formula	space group	case	functional	remark	result
Fe₂B(101) contact on PbTe(110)	-	-	ML-r²SCAN+rVV10 with HSE06 band edges	this method failed a lab check	electron barrier -0.29 eV
Sr₅Nb₄O₁₅	P3̄m1	O self-interstitial	ML-HSE06 hybrid DFT	further charges may be stable	transition level above valence band (+1/0) 1.18 eV
Sc₅Au₄In(110) slab	P4/mmm	-	ML-GGA-PBEsol	-	work function 3.76 eV
NbSb₂	C2/m	V_Sb migration, path: the easiest	ML-r²SCAN on a learned potential's paths	-	migration barrier 0.78 eV
HfZr2Se6	C2/c	(11-2) surface	ML-r2SCAN meta-GGA	-	ionization energy 5.86 eV
Zr6GaSb	Pm-3	-	ML-r2SCAN meta-GGA	-	formation energy -0.40 eV/atom
Li₂ZnGe₂N₂O₃	P1	-	ML-r2SCAN meta-GGA	-	electronic permittivity 3.81
scheelite-structured BaWO₄(001) with a Cr(110) overlayer	-	-	ML-r²SCAN+rVV10 with HSE06 band edges	-	electron barrier 1.50 eV